Machine-learning estimates, not calculations

[ML-estimated r²SCAN+rVV10] HfTe2(0001) (P-3m1)/Pt2Si(101) (I4/mmm): interface separation energy = 1.2 J/m2
[ML-estimated r²SCAN+rVV10] Ba3P2O8(0001) (R-3m)/Ca2SnO4(010) (Pbam): interface separation energy = 0.8 J/m2